Surrogate-model predictions

ScGe (010)/Ga2AsP (001) [zincblende (100)] was studied in estimated r2SCAN+rVV10 (remark: this method failed a lab check: work of separation), where its work of interfacial separation equals 1.68 J/m². P63/mmc Lu(10-10) on C2/m TaAs2(20-1) was studied in estimated r2SCAN+rVV10, where its work of interfacial separation equals 3.26 J/m². CaAg (010)/FePt (001) was studied in estimated r2SCAN+rVV10, where its work of interfacial separation equals 2.47 J/m². Within estimated r2SCAN+rVV10, P63/mmc Re(10-10) on Pm-3m ScRh3(100) is found to have a work of interfacial separation of 5.57 J/m².